Estimates, from a fitted model

# ML-estimated elastic stiffness c_11 [GPa]; ML-estimated formation enthalpy [eV/atom]; ML-estimated point of fusion [K]; ML-estimated heat conductivity [W/(m K)]; ML-estimated Debye temperature Θ_D [K]
NdZn0.9Ga0.1: 80 -0.42 1100 8.3 229
ZnRhBr5: 31 -0.77 630 0.86 152
Mg0.94Sn0.06: 64 -0.05 830 57 361
V0.8Cr0.2: 250 -0.03 1900 32.8 397
cubic NaCaF3 [Pm-3m, no. 221]: 120 -3.71 1300 3.62 461
Mn3P2.8Te4.2: 78 -0.31 980 3.00 190
cubic Li0.8As0.2 [Fm-3m, no. 225]: 63 -0.68 1200 12.8 467
tetragonal YCr4Si8 [I4/mmm, no. 139]: 320 -0.36 1700 6.4 678